# Surrogate-model predictions for known or invented materials

We ran ML-r2SCAN on amorphous Ta2O5-SiO2 (molar ratio 48.1:51.9) (remark: a learned potential made the glass) and found that its static relative permittivity εr is 11.3.

We ran ML-r2SCAN with HSE06 band edges on interstitial Ti in In4Ti3O12 in P1 (in the growth that favours it most) (remark: further charges may be stable) and found that its energy of defect formation with the Fermi level at the gap centre is -1.61 eV.

When amorphous Bi2O3-Nb2O5 (molar ratio 90:10) is calculated with ML-r2SCAN+rVV10 (remark: a learned potential made the glass), the formation energy is -1.51 eV atom⁻¹.

We ran ML-r2SCAN+rVV10 on P63/mmc K3P(10-10) on Fm-3m Au(111), fit 2 (remark: this method failed a lab check) and found that its separation work is 1.10 J m⁻².

When the In–Lu exchange defect in orthorhombic LuInSSe2 in #39 (charge: 0) is calculated with ML-r2SCAN, the energy cost of swapping two nearby atoms is 0.96 eV.

We ran ML-r2SCAN+rVV10 on monoclinic Cs5In2Sb8As in #8 and found that its rigidity modulus is 7.7 GPa.

We ran ML-r2SCAN+rVV10 on monolayer MoSSe (S side down) on Ti2CCl2 and found that its ideal work of separation (unrelaxed) is 0.30 J m⁻².

We ran ML-r2SCAN on the P–O exchange defect in orthorhombic K3NaP2O7 in #20 (charge: 0) and found that its energy cost of swapping two nearby atoms is 6.35 eV.

When monoclinic Sr3Ca3CuCr4O15 in #5 is calculated with ML-r2SCAN, the estimated electronic band gap is 0.13 eV.

We ran ML-r2SCAN+rVV10 with HSE06 band edges on a hexagonal MoS2(0001)/cubic Ge(110) junction, fit 2 and found that its hole barrier from the film into the substrate is -0.80 eV.

When a PbSnO3/KTa0.75Nb0.25O3 heterostructure on La0.5Y0.5ScO3(001) is calculated with an ML model of a dielectric-dependent hybrid with spin–orbit coupling (remark: this method failed a lab check), the electron barrier from the first layer into the second layer is -0.22 eV.

When hexagonal TiSi5N8 in #174 is calculated with ML-r2SCAN, quasi-harmonic to first order, the direction-averaged linear expansion coefficient αL(300 K) computed with the r2SCAN functional is 1.6 ppm/°C.